Values estimated by a neural network for real and hypothetical materials (not calculations):

ML-DFT-r2SCAN gives a (2 0 1)-oriented surface of Hf6Co5Rh (C2/m, #12) a surface energy of 2.33 J/m².